Read every value below as a machine-learned estimate of what the stated method would give, not as a calculation or measurement. Some random noise has been added.

[estimated r²SCAN] The best-site segregation energy for a single magnesium atom replacing Si at the interface of Si(001) with an overlayer of amorphous La<sub>0.8</sub>Si<sub>0.2</sub>O<sub>1.6</sub> (remark: an idealized interface; a learned potential made the glass) is about -1.9 eV.
Next is a Zr-on-Si substitution complexed with a Li-on-Si substitution in 4H-SiC (No. 186), where estimated HSE06 puts the complex binding energy (positive if bound) for neutral pair from neutral constituents at 0.25 eV.
The short answer is that the estimated r²SCAN interfacial dopant segregation energy for the C_i defect at the interface between Gd<sub>5</sub>Si<sub>3</sub> and Ge(111) (remark: an idealized interface) is about -3.57 eV.
The pairing energy (isolated neutral defects minus neutral pair, positive if bound) that estimated HSE06 assigns to a single tellurium atom replacing Se as a nearest neighbour of one tungsten atom in place of a host Mo atom in MoSe<sub>2</sub> monolayer is 0.6 eV.
The value we adopt for the estimated r²SCAN interfacial work of separation of Ta(110)/Ta<sub>2</sub>O<sub>5</sub>(100) with nitrogen at a dose of 8.7e14 cm^-2 between film and substrate (remark: not checked against measurements) is about 1.5 J m⁻².
Next is Ni in an interstitial position complexed with Si substituting for O (Ni_{i}–Si_{O}) in rutile tin dioxide, where estimated HSE06 puts the E_bind for neutral defects (energy cost of separating the pair) at 1.8 eV.
The value we adopt for the estimated r²SCAN segregation energy per atom (most stable interface position minus a position inside the semiconductor) of arsenic at a site normally held by Ge at the interface of Ge(110) with an overlayer of NbSi<sub>2</sub> (remark: an idealized interface) is -1.6 eV.
